Crystal; Space group; Case; Theory; Remark; Result
orthorhombic Hf₃Tl₄Ag₂Te₈S; C222₁, No. 20; at 300 K; ML-r2SCAN; -; kL (no isotope scattering) 0.31 W/m-K
tetragonal BaCu₂(BO₃)₂; I4̄2m, No. 121; -; ML-r2SCAN; -; estimated bandgap 1.4 eV
Zr2Si on Ga2AsSb(110); -; -; ML-r2SCAN with HSE06 band edges; this method failed a lab check; electron Schottky barrier 0.1 eV
rhombohedral Bi; R3̄m, No. 166; isolated Ir solute atom; ML-r2SCAN+rVV10; -; solution energy E_sol (elemental solute reference) 1.9 eV
orthorhombic LuCoSe₂S; Pnma, No. 62; -; ML-HSE06+D3; -; estimated bandgap 1.0 eV
cubic Cu₇SiAu; Im3̄m, No. 229; (100) facet; ML-r2SCAN; -; vacuum work function 4.6 eV
C solute in Ni at 800 K; -; -; ML-r2SCAN; -; free energy change per solute atom on segregation from the bulk to grain boundaries -0.8 eV
GaSb(001) covered by V₃Ir; -; -; ML-r2SCAN with HSE06 band edges; this method failed a lab check; electron Schottky barrier 0.5 eV
monoclinic YAsSe₃; P2₁/m, No. 11; As vacancy (VAs), in the growth that favours it most; ML-r2SCAN+rVV10 with HSE06 band edges; further charges may be stable; E_form (EF at midgap) 0.9 eV
hexagonal Rb₃Ta₅O₁₄; P6̄2m, No. 189; (112̄1) facet; ML-r2SCAN; -; ionization potential 5.7 eV
monoclinic Mg₂Ge₃O₈; C2/m, No. 12; In substitutional on Ge (InGe), in the growth that favours it most; ML-r2SCAN with HSE06 band edges; further charges may be stable; E_form (EF at midgap) 1.5 eV
tetragonal Y₂IrAlH₁₂; I4/m, No. 87; at 300 K; ML-r2SCAN; -; kL (no isotope scattering) 6 W/m-K
R-3m Sb2Te3(0001) on P-3m1 HfSe2(0001); -; -; ML-r2SCAN+rVV10 with HSE06 band edges; -; valence-band edge of Sb₂Te₃ above that of HfSe₂ 0.8 eV
rhombohedral MnThO₃; R3̄, No. 148; (0001) facet; ML-r2SCAN; -; ionization potential 4.0 eV
rhombohedral Cs₅Rb₃Cl₈; R3̄m, No. 166; (112̄0) facet; ML-r2SCAN; -; γ_surf 0.2 J/m²
Gd₃GaO₆(110) (Cmc2₁)/BaAl₂O₄(0001) (P6₃22) stack; -; -; ML-r2SCAN+rVV10 with HSE06 band edges; 4f levels left out; valence-band edge of Gd₃GaO₆ above that of BaAl₂O₄ 0.7 eV
Pb₂ZrTiO₆(100) (I4mm) [perovskite (110)] covered by VH₂(110) (Fm3̄m); -; -; ML-r2SCAN+rVV10 with HSE06 band edges; this method failed a lab check; electron Schottky barrier 0.8 eV
Ti5Sn3 on BP(001); -; -; ML-r2SCAN; -; interfacial energy per unit area (γ_int) 0.6 J/m²
BaSr2Ag; Cmcm; -; ML-r2SCAN; -; estimated bandgap 0.0 eV
AlGaAs₂(110) covered by VGe₂; -; -; ML-r2SCAN with HSE06 band edges; this method failed a lab check; electron Schottky barrier 0.9 eV
monoclinic TlTb₆S₄; C2/m, No. 12; (131) facet; an ML model of the study of adsorption in HSE06+D4 (starting from r2SCAN's structures); -; OH adsorption energy (HSE06+D4) -2.3 eV
amorphous Se49Y41Ti10 oxynitride with 17% N; -; -; ML-r2SCAN; a learned potential made the glass; estimated bandgap with tail states 2.6 eV
LaₓY₁₋ₓAlO₃ (x = 0.5)–KNbO₃ heterointerface, strained to Ca₀.₅Pb₀.₅HfO₃ (001); -; -; an ML model of a dielectric-dependent hybrid+SOC; this method failed a lab check; valence-band edge of La₀.₅Y₀.₅AlO₃ above that of KNbO₃ -0.3 eV
Dy3NiSn3; C2/m; -; ML-r2SCAN; -; enthalpy of formation -0.8 eV per atom
rhombohedral BaAl₂O(BO₃)₂; R32, No. 155; O vacancy (VO); ML-DD-RSH-CAM; further charges may be stable; acceptor ionization energy (0/-) 8.5 eV
glassy Zr-Nb-O (cation ratio Zr:Nb = 75:25); -; -; ML-r2SCAN+rVV10; a learned potential made the glass; Young's modulus E 125 GPa
monoclinic Mn₃TiO₆; C2/m, No. 12; -; ML-HSE06; -; estimated bandgap 2.0 eV
RhNi4V; F-43m; -; ML-r2SCAN; -; room-temperature resistivity 26 μΩ cm
tetragonal Mo₆AlGe; P4̄m2, No. 115; (112) facet; ML-r2SCAN; -; vacuum work function 4.3 eV
trigonal Ti₂Mn₂₆Ge₉; P3̄1m, No. 162; (0001) facet; ML-r2SCAN; -; vacuum work function 4.0 eV
ZnSe(001) covered by TiIr; -; -; ML-r2SCAN; -; interfacial energy per unit area (γ_int) 0.6 J/m²
monoclinic Ag₂Al₂Te₃Se; C2, No. 5; (211̄) facet; ML-r2SCAN+rVV10; -; γ_surf 0.5 J/m²